Surrogate-model predictions

ML-predicted HSE06 predicts that Li on Hf's site next to a vacancy of O in monoclinic HfO2 has a binding energy of the pair in charge state -2 of 1.46 eV.

ML-estimated HSE06 predicts that a nearest-neighbor pair of a zinc interstitial and interstitial manganese in wurtzite ZnO has an association energy for Mn_i(+2) + Zn_i(+2) → Mn_i–Zn_i(+4) of -1.33 eV.